Neural-network predictions for known or invented materials (not simulated directly)

With ML-r²SCAN, we obtain for amorphous Ti0.71Nb0.21La0.08O2.06 (remark: a learned potential made the glass) a static dielectric constant of 30.2.

Calculations on amorphous Zn0.7Al0.3O1.15 with ML-r²SCAN (remark: a learned potential made the glass) yield a static dielectric constant of 10.8.

With ML-r²SCAN, we obtain for Al0.62Nb0.38 glass (2.449 g/cc) (remark: a learned potential made the glass) a static dielectric constant of 17.0.

With ML-r²SCAN, we obtain for amorphous Al0.65Hf0.2Si0.15O1.68 (remark: a learned potential made the glass) a static dielectric constant of 9.7.

Calculations on amorphous Ga0.24As0.29Se0.47 with ML-r²SCAN (remark: a learned potential made the glass) yield a static dielectric constant of 12.9.

Calculations on amorphous Si0.45Zr0.2Sc0.18Ti0.17O1.91 with ML-r²SCAN (remark: a learned potential made the glass) yield a static dielectric constant of 11.1.

With ML-r²SCAN, we obtain for amorphous Ge0.32Sb0.13S0.55 (remark: a learned potential made the glass) a static dielectric constant of 15.0.

Calculations on amorphous Mg0.24Te0.56Se0.2 with ML-r²SCAN (remark: a learned potential made the glass) yield a static dielectric constant of 21.6.

Calculations on amorphous Pb94Te6 oxide with ML-r²SCAN (remark: a learned potential made the glass) yield a static dielectric constant of 19.0.

With ML-r²SCAN, we obtain for amorphous Zr0.77Zn0.23O1.77 (remark: a learned potential made the glass) a static dielectric constant of 22.6.

Calculations on amorphous Hf0.45Ti0.44Si0.11O2 with ML-r²SCAN (remark: a learned potential made the glass) yield a static dielectric constant of 19.8.

Calculations on amorphous B0.72Al0.2Zn0.08O1.46 with ML-r²SCAN (remark: a learned potential made the glass) yield a static dielectric constant of 4.76.

With ML-r²SCAN, we obtain for amorphous silicon magnesium oxynitride (Mg/(Si+Mg) = 0.33, N/(N+O) = 0.64) (remark: a learned potential made the glass) a static dielectric constant of 9.0.

With ML-r²SCAN, we obtain for amorphous Hf0.65Lu0.35O1.82 (remark: a learned potential made the glass) a static dielectric constant of 17.6.

Calculations on amorphous aluminum boron silicon oxynitride (B/(Al+B+Si) = 0.21, Si/(Al+B+Si) = 0.19, N/(N+O) = 0.28) with ML-r²SCAN (remark: a learned potential made the glass) yield a static dielectric constant of 7.5.

Calculations on amorphous Ge0.22Sb0.27Se0.16S0.35 with ML-r²SCAN (remark: a learned potential made the glass) yield a static dielectric constant of 18.1.